Approximate values from a learned model for materials that may not exist (not simulated directly).

When glassy Si-Mg-Al-O (cation ratio Si:Mg:Al = 53:35:12) is calculated with ML-r2SCAN (remark: a learned potential made the glass), the energy of formation (E_form) is -2.95 eV per atom.